Machine-learning estimates for possibly hypothetical materials (not simulated directly).

Sc2Al4C3O3 (P-6m2) by ML-r2SCAN => electron eff. mass (ab plane) 0.52 m_0
CaMg₂Rb₃Cl₉ (P3̄m1) by ML-r2SCAN+U+rVV10 => electron eff. mass (ab plane) 0.39 m_0
Bi₂Te₃O₁₂ (I4/mmm) by ML-r2SCAN => electron eff. mass (ab plane) 0.51 m_0
CsTl2VSe4 (I-42m) by ML-r2SCAN+rVV10 => electron eff. mass (ab plane) 2.87 m_0
TiW2O8 (P-3m1) by ML-r2SCAN => electron eff. mass (ab plane) 0.64 m_0
Na₂MnIn₃P₆O₂₄ (R3) by ML-r2SCAN+U => electron eff. mass (ab plane) 13.4 m_0
Ga₂BaBr₆ (R3) by ML-r2SCAN+rVV10 => electron eff. mass (ab plane) 1.14 m_0
Ga₂AuCuS₄ (I4̄2m) by ML-r2SCAN+rVV10 => electron eff. mass (ab plane) 0.115 m_0
In₅Cs₃Si₄O₁₄ (P6̄m2) by ML-r2SCAN => electron eff. mass (ab plane) 0.77 m_0
ordered Ba₀.₅Ca₀.₅CuSF (P4mm) by ML-r2SCAN => electron eff. mass (ab plane) 0.35 m_0
AuNa₅P₂ (P6₃/mmc) by ML-r2SCAN => electron eff. mass (ab plane) 0.64 m_0
TlRbO₂ (R3̄m) by ML-r2SCAN => electron eff. mass (ab plane) 0.257 m_0
YGaTeSe (R3m) by ML-r2SCAN+rVV10 => electron eff. mass (ab plane) 0.51 m_0
Al₂Ag₃F₉ (R3̄c) by ML-r2SCAN => electron eff. mass (ab plane) 0.57 m_0
melilite-type Be₂Ho₂GeO₇ by ML-r2SCAN+rVV10 => electron eff. mass (ab plane) 0.48 m_0
FeAcH₆ (R3̄m) by ML-r2SCAN => electron eff. mass (ab plane) 2.26 m_0